Machine-learning estimates for known or invented materials (not first-principles results).

## TiO5 (space group Cm)
ML-r2SCAN+rVV10 results
predicted band-gap energy (incl. SOC): 1.6 eV

## Ba₂CaNbO₆ (space group Fm3̄m)
ML-r2SCAN+U results
predicted band-gap energy (incl. SOC): 0.0 eV

## Rb3Ca2NpS6 (space group C2/m)
ML-DFT-HSE06 results
predicted band-gap energy (incl. SOC): 1.9 eV

## Rb2Ag2Ge2Se5S6 (space group P21)
ML-DFT-HSE06 results
predicted band-gap energy (incl. SOC): 2.4 eV

## infinite-layer barium cuprate
ML-GW (G₀W₀@HSE06) results
predicted band-gap energy (incl. SOC): 1.8 eV

## PbCuSbTe₃ (space group P2₁/m)
ML-r2SCAN+rVV10 results
predicted band-gap energy (incl. SOC): 0.3 eV

## KNaTiO₃ (space group P2₁/m)
ML-DFT-HSE06 results
predicted band-gap energy (incl. SOC): 5.3 eV

## Ca₃GaN₃ (space group P2₁/c)
ML-DFT-HSE06 results
predicted band-gap energy (incl. SOC): 3.3 eV